Compound  Space group  Case  Method  Remark  Result
tetragonal ThGeS$_{4}$  I$\bar{4}$2d  -  ML-DFT-PBEsol  -  rigidity modulus 23.9 GPa
monolayer WSSe (S side down) on Zn(0001)  -  -  ML-r²SCAN+rVV10 with HSE06 band edges  this method failed a lab check  φ$_{Bn}$ 0.37 eV
monoclinic SrLu$_{2}$F$_{8}$  C2/m  (001)-oriented surface, from the bulk band edges  ML-DFT (r2SCAN)  -  ionization potential 8.47 eV
BaHf0.75Ti0.25O3/BaZr0.5Sn0.5O3 on PbHf0.25Ti0.75O3(001)  -  -  an ML model of a dielectric-dependent hybrid + spin-orbit coupling  this method failed a lab check  valence band lineup (BaHf$_{0.75}$Ti$_{0.25}$O$_{3}$ measured from BaZr$_{0.5}$Sn$_{0.5}$O$_{3}$) 0.29 eV
monoclinic C$_{4}$H$_{9}$NO$_{4}$S  Pc  -  ML-r²SCAN+U, with HSE06's ε∞  -  ε(0) 4.05
monoclinic Na$_{2}$LiCuF$_{6}$  P2$_{1}$/c  -  ML-DFT (r2SCAN)  without LO-TO splitting  ω$_{max}$(Γ) 558 1/cm
orthorhombic NaTe(HPO$_{3}$)$_{2}$  Cmc2$_{1}$  -  ML-r²SCAN+U  -  hole effective mass 3.6 m₀
monoclinic CsSi(HPO$_{4}$)(PO$_{4}$)  P2/c  -  ML-hybrid DFT (HSE06)  -  estimated energy band gap 7.40 eV
monoclinic CoOsTe$_{2}$  P2$_{1}$/c  (100)-oriented surface  ML-r²SCAN+rVV10  -  work function Φ 4.40 eV
orthorhombic Ca$_{5}$Se$_{4}$O  Immm  -  ML-r²SCAN+rVV10  -  rigidity modulus 39.0 GPa
monoclinic Ti$_{2}$CoP  P2$_{1}$/m  -  ML-DFT (r2SCAN)  -  incompressibility 177 GPa
VFe4Zn5  P4/mmm  -  ML-DFT (r2SCAN)  -  formation energy 0.01 eV per atom
orthorhombic InTaTeO$_{5}$(TeO$_{3}$)  Pca2$_{1}$  -  ML-DFT (r2SCAN)  without LO-TO splitting  ω$_{max}$(Γ) 883 1/cm
orthorhombic CuTe  Cmcm  (110)-oriented surface  ML-DFT (r2SCAN)  -  surface energy σ 0.20 J/m2
monoclinic RbNaCeS$_{3}$  P2$_{1}$/m  -  ML-r²SCAN and r²SCAN+rVV10  -  clamped-ion dielectric permittivity ε(∞) 4.75
amorphous Ga$_{0.08}$Ge$_{0.18}$S$_{0.74}$  -  -  ML-r²SCAN+D3  a learned potential made the glass  estimated electronic gap not counting tail states 2.11 eV
P6$_{3}$/mmc K$_{3}$Sb (0001) with an I4/mcm CoSn$_{2}$ (110) overlayer  -  -  ML-r²SCAN+rVV10 with HSE06 band edges  this method failed a lab check  φ$_{Bn}$ 0.10 eV
Ti(0001) on BeO(11−20) (wurtzite structure)  -  -  ML-r²SCAN+rVV10  this method failed a lab check  ideal work of separation 1.48 J/m2
amorphous Sb56B40K4 oxide  -  -  ML-DFT (r2SCAN)  a learned potential made the glass  ε$_{s}$ 10.6
rhombohedral KYMg$_{19}$Cu$_{16}$Pd$_{12}$  R$\bar{3}$  -  ML-DFT (r2SCAN)  -  incompressibility 73 GPa
orthorhombic Rb$_{3}$SbBiAs  Ima2  (011)-oriented surface  ML-r²SCAN+rVV10  -  surface energy σ 0.26 J/m2
cubic ordered ZnSe$_{0.875}$S$_{0.125}$  F$\bar{4}$3m  P substituting for S (PS)  an ML model of the study of a defect (r²SCAN, against HSE06's band edges)  further charges may be stable  defect formation energy E$_{f}$ (E$_{F}$ at midgap, most favorable chemical potentials) 0.30 eV
amorphous Si22.1Y7.8La5.7O64.4  -  -  ML-r²SCAN+rVV10  a learned potential made the glass  ΔE$_{form}$ -3.32 eV per atom
triclinic Cd$_{2}$Si$_{3}$Se$_{7}$S  P1  (010)-oriented surface  ML-r²SCAN+rVV10  -  surface energy σ 0.52 J/m2
Tl2V11PdSe20  R-3m  -  ML-DFT (r2SCAN)  -  rigidity modulus 21.8 GPa
Mg3ScZn4Ru16  Cmmm  -  ML-DFT (r2SCAN)  -  formation energy -0.01 eV per atom
C10H17S3O6  P-1  -  ML-r²SCAN+rVV10  -  estimated energy band gap 2.58 eV
tetragonal Ag$_{5}$Ru  P4/mmm  -  ML-DFT (r2SCAN)  -  rigidity modulus 37.4 GPa
rhombohedral Mg$_{3}$ScTi$_{15}$N$_{20}$  R3m  -  ML-DFT (r2SCAN)  -  rigidity modulus 191 GPa
amorphous Si$_{0.64}$Ge$_{0.24}$Ba$_{0.12}$O$_{1.88}$  -  -  ML-r²SCAN+rVV10  a learned potential made the glass  mass density ρ$_{m}$ 3.09 g cm⁻³
Ni$_{3}$Ca/amorphous HfSiO$_{4}$, with 7 interfacial O atoms per nm²  -  -  ML-DFT (r2SCAN)  a learned potential made the glass; this method failed a lab check  effective work function of the metal on the dielectric 4.16 eV
orthorhombic Ba$_{3}$Hf$_{6}$Sn$_{4}$Sb$_{8}$Pd$_{12}$  Amm2  -  ML-DFT (r2SCAN)  -  estimated energy band gap 0.00 eV